Machine-learning estimates for known or invented materials

Compound & Symmetry & System & Theory & Result \\
\hline
Ra₃F₈(010) surface & Cm, No. 8 & from the bulk band edges & ML-DFT-HSE06 & ionization energy 8.06 eV \\
ScTe₄ & P4/mcc, No. 124 & - & ML-r2SCAN+rVV10 & bulk modulus 34.7 GPa \\